ML estimates (not calculations).

Compound, Space group, Method, Static dielectric constant
NiTiF6, P-1, ML-r²SCAN+U and HSE06, 6.8
triclinic Sn2Mg3Se4S6, P-1, ML-r²SCAN, 12.4
triclinic IrV2SiO6, P1, ML-r²SCAN+U and HSE06, 14.1
orthorhombic AgYSrTe2Se, Cmcm, ML-r²SCAN and r²SCAN+rVV10, 16.0
tetragonal Cu2SrSiS4, I-42m, ML-HSEsol, 9.9
monoclinic AgLi3B4Se6S2, P21, ML-r²SCANh, 7.7
orthorhombic Al5Rb3As6S21, Pmm2, ML-r²SCANh, 7.5
monoclinic ZnAgCsCl4, P21/m, ML-r²SCAN+rVV10 and HSE06, 6.7
LaFeW2O8, P-1, ML-r²SCAN+U and HSE06, 21.6
monoclinic In3Al2Ba2N2F7, P21, ML-r²SCAN, 20.0
hexagonal LuLiK2As2, P63/mcm, ML-r²SCAN and r²SCAN+rVV10, 13.9
orthorhombic Al2Hg3Si6O18, Cccm, ML-r²SCAN, 6.23
monoclinic Ti3ZrO8, P2, ML-r²SCAN, 56.6
triclinic C13H10N2O3, P-1, ML-r²SCAN, 4.31
monoclinic LuTeO3F, P21/m, ML-HSE, 8.7
triclinic Mg3Li4SiN6O18, P-1, ML-r²SCAN, 6.22